Estimated by a model fitted to DFT

compound	case	functional	remark	transition level below conduction band (+1/0) [eV]
diamond cubic Si	complex of a missing silicon atom and a chromium atom at an interstitial site	ML-HSE06	shallow levels aren't counted	0.87